Predictions of a model fitted to DFT for real and hypothetical materials (not calculations).

When YCo6Ge4 (space group P-6m2) is calculated with ML-r2SCAN, the elastic shear modulus is 81 GPa. When K2BaGe4B14N14 (space group P3) is calculated with ML-r2SCAN (remark: without LO-TO splitting), the highest Γ-point phonon frequency is 1408 cm⁻¹. We ran ML-r2SCAN+rVV10 on TlLuMnSe$_3$ (space group Cmcm) (at a temperature of 300 K) and found that its isotopically pure lattice thermal conductivity is 0.83 W m⁻¹ K⁻¹. When the interface of KNbO$_3$ with NaNb$_{0.25}$Ta$_{0.75}$O$_3$ on a (001) PbTiO$_3$ substrate is calculated with an ML model of a dielectric-dependent hybrid + spin-orbit coupling (remark: this method failed a lab check), the conduction band offset of NaTa$_{0.75}$Nb$_{0.25}$O$_3$ with respect to KNbO$_3$ is 0.79 eV.